Estimates, from a fitted model

# ML-estimated high-frequency dielectric constant
Hf2MnSe4 (hafnium manganese selenide) [No. 12] | 10.0
TiNiNCl3 | 4.56
Ca3Al4N6 (calcium aluminum nitride) | 4.63
Si3As4 | 11.8
Al0.64In0.13Ga0.2185Hg0.0115N [No. 186] | 4.60
Br0.4Cl3.6Hf | 3.24
chromium hexafluoride (CrF6) | 2.68
Cl2O5Sr3W | 3.16
Zn0.96Ni0.04O (zinc nickel oxide) | 3.76
K0.97Na0.03F (potassium sodium fluoride) | 1.84
Fe0.41Cu0.59Cr2S4 (iron copper chromium sulfide) | 11.4
Sr0.4Ba0.6Cd2P2 | 10.6
Al2MnMgSe6 (aluminum manganese magnesium selenide) | 5.6
NiO0.97Zr0.03 | 5.4
KGaTe2 (potassium gallium telluride) | 6.5
Li3Nb3FeSi4O18 | 3.54